Dy4Si3Po3S18 in P21/c by ML-DFT-r2SCAN -> electron effective mass 1.66 m_e
a-Al35.8Ti3.5O60.7 by ML-r2SCAN+rVV10 (remark: a learned potential made the glass) -> modulus of elasticity in tension 160 GPa
RaHg18Zn17Te36 in I-4 by ML-HSEsol -> predicted electronic band gap 0.95 eV
Be2Zn3Co2Ni3Mo in Cm, (001) surface by ML-DFT-r2SCAN -> specific surface energy 1.89 J/m2
Th2Au12As7(001) in I4/mmm by ML-DFT-r2SCAN -> specific surface energy 0.48 J/m2
Na3Al14Ge2 in I4/mmm by ML-DFT-r2SCAN -> electron-phonon resistivity at 300 K 17.9 μΩ cm
Bi8TiF6 in P1, neutral V_F, at the F-rich extreme by ML-DFT-r2SCAN -> formation energy 4.76 eV
Cs4Bi3O10 in I4/mmm by ML-DFT-r2SCAN -> predicted electronic band gap 0.00 eV
TiSe5 in P-3m1, (10-12) surface by ML-DFT-r2SCAN -> specific surface energy 0.14 J/m2
titanium(IV) carbonate in C222_1 by ML-r2SCAN+rVV10 -> electron effective mass 2.09 m_e
Ba0.5Ca0.5TiO3/Ba0.5Pb0.5Hf0.25Ti0.75O3 heterostructure on LSAT(001) by an ML model of a dielectric-dependent hybrid + spin-orbit coupling (remark: this method failed a lab check) -> CBO (Ba0.5Pb0.5Hf0.25Ti0.75O3 relative to Ba0.5Ca0.5TiO3) -0.13 eV
Mg2NiO3 in Immm, calculated at 300 K by ML-r2SCAN+U -> lattice contribution to thermal conductivity in the isotopically pure limit 36 W/m-K